Estimates, from a fitted model

Columns: ML-estimated static dielectric constant; ML-estimated bulk modulus [GPa]; ML-estimated band gap [electronvolts]; ML-estimated enthalpy of formation [eV atom⁻¹]; ML-estimated melting temperature [K]
Sr2Ti(GeO4)2 = 21 81 4.34 -2.77 1642
potassium sodium copper oxide (KNaCu2O7) = 6.9 30.9 1.76 -0.79 729
sodium silver molybdenum oxide (Na0.9Ag1.1MoO4) = 8 63 3.36 -1.64 971
As2Cr3Cu2O14Sb = 9 88 2.38 -1.68 1474
cesium copper bromide (CsCu3Br7) = 6.9 13.2 1.65 -0.80 660
barium lithium tantalum oxide (BaLi2Ta2O7) = 41 111 3.82 -3.03 1754
Sr3Yb2TeO5 = 17 86 2.99 -3.19 2132
hafnium titanium tin sulfide (Hf3Ti3Sn2S14) = 52 40.6 0.92 -1.40 1362